Output of a DFT surrogate (not first-principles results).

ML-r2SCAN+rVV10 run on a-In2O3-MgO-Ga2O3 (41.8 mol% In2O3 and 7.5 mol% Ga2O3, balance MgO) (remark: a learned potential made the glass) finished: Young modulus = 115 GPa
ML-HSE06 hybrid DFT run on Cu4O(AsO4)2 (Pnma) finished: estimated energy gap = 3.6 eV